Machine-learning estimates, not calculations

According to ML-predicted hybrid DFT (HSE06), the Si_C–Va_Si pair in 4H-SiC (remark: shallow levels aren't counted) has an ε(+3/+2) − Ev of 0.02 eV.
At the ML-hybrid DFT (HSE06) level, the Be_Al–Li_Al pair in theta-Al2O3 shows an Eb (EF = Ev + Eg/2, positive if bound) of -1.03 eV.
At the estimated DFT (r2SCAN) level, Re hopping between interstitial positions in YOF (R-3m, rhombohedral) (rhombohedral, triply positive) shows a migration barrier of 1.96 eV.
According to estimated hybrid DFT (HSE06), a defect pair of Cu at the B position and Ga at the B position in hexagonal boron nitride (remark: shallow levels aren't counted) has an Ec − ε(−1/−2) of 2.33 eV.
According to estimated hybrid DFT (HSE06), the Sn–vacancy pair moving on the Cd sublattice in CdTe (net charge 0) has a migration barrier of 1.52 eV.
According to ML-estimated DFT (r2SCAN), Sn hopping between interstitial positions in GaAs (net charge +4) has a migration barrier of 1.78 eV.
At the surrogate hybrid DFT (HSE06) level, the Ge_In–Ge_In pair in bixbyite In2O3 shows an Eb (Ge_In⁺¹ + Ge_In⁺¹ -> (Ge_In–Ge_In)⁺², positive if bound) of -0.3 eV.
At the ML-estimated hybrid DFT (HSE06) level, Be on Zr's site next to interstitial H in HfZrO4 (Pc) (an ordered alloy) shows an Eb (EF = Ev + Eg/2, positive if bound) of 1.35 eV.